Predictions of a model fitted to DFT

With ML-PBEsol, we obtain for Al3ZrO3 (P63/mmc, hexagonal) an estimated E_gap of 0.00 eV.